Estimated by a model fitted to DFT

{"formula": "P4/nmm ZrSiSe(001) on I4/mcm CuAl2(110)", "xc": "surrogate r²SCAN+rVV10", "interfacial work of separation [J/m2]": 0.6}